* intermetallic Sr6Pd23Bi (Fm-3m): ML-r2SCAN, quasi-harmonic to first order r²SCAN orientation-averaged coefficient of linear thermal expansion at 300 K 14.0 ×10⁻⁶ K⁻¹
* glassy Ta18.4Bi8.9Ge4.4O68.3: ML-DFT (r2SCAN) (remark: a learned potential made the glass) total dielectric constant (electronic + ionic) 19.8
* intermetallic W6Ga(0001) surface (R-3): ML-DFT (r2SCAN) work function φ 4.64 eV
* cubic RuAl(100)/cubic InSb(110) contact: ML-r2SCAN+rVV10 with HSE06 band edges (remark: this method failed a lab check) ΦBn -0.17 eV
* Pd3Ta electrode on a-HfSiO4: ML-DFT (r2SCAN) (remark: a learned potential made the glass) work of separation W_sep without relaxation 0.84 J m⁻²
* CsFeH2O6P2 (P6_3mc): ML-hybrid DFT (HSE06) electronic dielectric constant 2.87
* glassy Zr18.5Al13.8Y2.2La1.8O63.7: ML-r2SCAN+rVV10 (remark: a learned potential made the glass) material density 4.80 g/cm3
* cadmium titanium nitride Cd3Ti5N4 (P6_3/mmc), (11-22) facet: ML-RPBE DFT-RPBE adsorption energy E_ads of H -0.65 eV
* Mn2O14Pr3Sb3 (R-3m): ML-hybrid DFT (HSE06) electronic dielectric constant 3.94
* intermetallic Y3IrPd2 (P4/mmm): ML-DFT (r2SCAN) formation energy per atom -0.90 eV atom⁻¹
* InxGa1−xN (x = 0.25)/In0.3125Al0.25Ga0.4375N, (10−10) orientation, at the in-plane lattice constant of Al0.5Ga0.5N: ML-HSE06 + SOC (remark: this method failed a lab check) VBM of the first layer relative to the second layer 0.13 eV
* β-AlIn0.5Ga0.5O3/β-In0.25Ga1.75O3 on β-Al0.75Ga1.25O3(010): an ML model of a dielectric-dependent hybrid + SOC (remark: this method failed a lab check) VBM of the first layer relative to the second layer 0.01 eV
* C13H18BrNO (P2_1), neutral Br vacancy, Br-rich limit: ML-DFT (r2SCAN) energy of formation 2.32 eV
* Bi2Se3 monolayer in contact with Ag(110): ML-r2SCAN+rVV10 with HSE06 band edges (remark: this method failed a lab check) ΦBn -0.89 eV
* glassy Al29.5Mg8.2Hf3.3O59: ML-r2SCAN with HSE06's shift (remark: a learned potential made the glass; this method failed a lab check) predicted Tauc optical gap 5.64 eV
* glassy Si21.5Hf7.5Al5.1O65.8: ML-r2SCAN+rVV10 (remark: a learned potential made the glass) material density 3.74 g/cm3